Neural-network predictions for possibly hypothetical materials.

ML-r2SCAN and HSE06 run on SrScTlIO6 [P-1, #2] finished: εs = 25.4
ML-r2SCAN run on BiNbO4 [P-1] finished: εs = 48.8
ML-r2SCAN and r2SCAN+rVV10 run on RbNdS2 [R-3m] finished: εs = 11.7
ML-r2SCAN+rVV10 run on Ba2MnP2 [Ibam, #72] finished: εs = 18.6
ML-r2SCAN run on AgGa(SeO4)2 [C2/m, #12] finished: εs = 9.0
ML-r2SCAN+U and HSE06 run on CaMnTeO6 [P312] finished: εs = 10.4
ML-r2SCAN+rVV10 and HSE06 run on C16H12Cl2CaN8 [P-1, #2] finished: εs = 4.13
ML-r2SCAN and r2SCAN+rVV10 run on MgBe3Zn4Cd5Se13 [R3m] finished: εs = 9.1
ML-r2SCAN and r2SCAN+rVV10 run on InAl3Se4 [P6_3mc, #186] finished: εs = 8.1
ML-r2SCAN run on BaMoO4 [I4_1/a, #88] finished: εs = 9.5
ML-r2SCAN run on CaSmAlSiO6 [R3] finished: εs = 19.5
ML-r2SCAN and PBEsol+U run on Lu2Ni2O3Se2 [I4/mmm, #139] finished: εs = 24.4
ML-HSE06 run on CsRbGeSe3 [C2/m] finished: εs = 7.4
ML-r2SCAN run on double perovskite Ca2ZnWO6 finished: εs = 26.3
ML-r2SCAN+rVV10 run on NiB4As2P3S15 [P2_12_12_1, #19] finished: εs = 8.6
ML-r2SCAN run on ZnHf2O5 [Cmc2_1, #36] finished: εs = 15.1